| Compound | Symmetry | Theory | R at λ = 633 nm [%] |
|---|---|---|---|
| Y2SiPt4Ga3 | P-4m2 | ML-r2SCAN | 57.9 |
| MgPt2Au2 | C2/m | ML-r2SCAN | 60.3 |
| Au2IrCa8 | P2_1/c | ML-r2SCAN | 63.1 |
| LaHfScGeN | R-3m | ML-r2SCAN+rVV10 | 46.7 |
| Al2Pt2Ba | Fddd | ML-r2SCAN | 56.7 |
| Ga2NbTi | Amm2 | ML-r2SCAN | 50.0 |
| Mo2GaHf4As2P3 | R3 | ML-r2SCAN | 47.4 |
| La2ScSe3 | P-3m1 | ML-r2SCAN+rVV10 | 46.6 |
| ScGaCoSi2 | I-4m2 | ML-r2SCAN | 51.1 |
| Y5NiIn2 | Pbam | ML-r2SCAN | 52.6 |
| Ce3Ni2Ga7 | C2 | ML-r2SCAN | 56.5 |
| CuZn3Al8ScCa3 | P-31m | ML-r2SCAN | 60.1 |